Output of a DFT surrogate for known or invented materials

Within ML-r2SCAN+rVV10, monoclinic NiIrGe2 (P21/c, #14) is found to have a reflectance (450 nm) of 47.0 %.
tetragonal SrAuAlGe2 (I-4m2, #119) was studied in ML-r2SCAN, where its reflectance (450 nm) equals 53.5 %.